Surrogate-model predictions

Pmmn Ag3Sn(001) on Pbam Ru5Si3(100) by surrogate r2SCAN+rVV10 → work of separation (WoS) 2.75 J/m2
monoclinic NbSb<sub>2</sub>(10-1) with a monoclinic CoGe(100) overlayer by surrogate r2SCAN+rVV10 → work of separation (WoS) 2.38 J/m2
P4/nmm TaMoN(001) on I4/mcm Mo5Si3(100) by surrogate r2SCAN+rVV10 → work of separation (WoS) 2.49 J/m2
Cmcm Sr2Ta2O7(010) on P4/nmm SnO(001) by surrogate r2SCAN+rVV10 → work of separation (WoS) 0.34 J/m2
B2 HoRh(100) with a β-Mn-type Mo<sub>3</sub>Al<sub>2</sub>C(100) overlayer by surrogate r2SCAN+rVV10 → work of separation (WoS) 4.67 J/m2
α-Ta(110) with a D8m V<sub>5</sub>Si<sub>3</sub>(110) overlayer by surrogate r2SCAN+rVV10 → work of separation (WoS) 4.85 J/m2
Fm-3m Rh(110) on P63/mmc Ti2AlN(10-10) by surrogate r2SCAN+rVV10 → work of separation (WoS) 3.42 J/m2
R-3m KPrTe2(0001) on R-3m Sr2NI(10-14) by surrogate r2SCAN+rVV10 → work of separation (WoS) 0.37 J/m2
orthorhombic YGe<sub>3</sub>(010) with a hcp Os(0001) overlayer by surrogate r2SCAN+rVV10 → work of separation (WoS) 4.11 J/m2
rutile IrO<sub>2</sub>(100) with a cubic YSe(100) overlayer by surrogate r2SCAN+rVV10 → work of separation (WoS) 3.42 J/m2
Fm-3m ScSe(100) on Amm2 BaTiO3(100) by surrogate r2SCAN+rVV10 (remark: this method failed a lab check: work of separation) → work of separation (WoS) 2.13 J/m2
cubic AlSb(111)A with a CsCl-type HoHg(111) overlayer by surrogate r2SCAN+rVV10 (remark: this method failed a lab check: work of separation) → work of separation (WoS) 2.13 J/m2
rock-salt ThP(100) with a hexagonal PdTe(10-10) overlayer by surrogate r2SCAN+rVV10 → work of separation (WoS) 1.15 J/m2
rhombohedral InSe(0001) with a tetragonal LaOBr(001) overlayer by surrogate r2SCAN+rVV10 → work of separation (WoS) 0.17 J/m2
orthorhombic Ag<sub>3</sub>PSe<sub>4</sub>(010) with a cubic MgAu(111) overlayer by surrogate r2SCAN+rVV10 (remark: this method failed a lab check: work of separation) → work of separation (WoS) 1.25 J/m2
tetragonal TiAl<sub>3</sub>(001) with a cubic CoSi<sub>2</sub>(110) overlayer by surrogate r2SCAN+rVV10 → work of separation (WoS) 3.77 J/m2